amorphous Ge₃₄Se₃₄Te₃₂
functional: an ML model of a learned potential
ρ: 4.72 g/cm^3

amorphous As40Ge7Te38Se15
functional: an ML model of a learned potential
ρ: 4.96 g/cm^3

amorphous As27S60Se13
functional: an ML model of a learned potential
ρ: 2.94 g/cm^3

amorphous 85.1SiO₂–12.1Y₂O₃–2.9La₂O₃ (mol%)
functional: an ML model of a learned potential
ρ: 3.02 g/cm^3

AlBaOxNy glass (Al:Ba = 95:5, O:N = 78:22)
functional: an ML model of a learned potential
ρ: 3.16 g/cm^3

amorphous As₃₄Ge₈S₄₀Te₁₈
functional: an ML model of a learned potential
ρ: 3.77 g/cm^3

amorphous Ge13Te87
functional: an ML model of a learned potential
ρ: 5.55 g/cm^3

amorphous 73SiO₂–27MgO (mol%)
functional: an ML model of a learned potential
ρ: 2.36 g/cm^3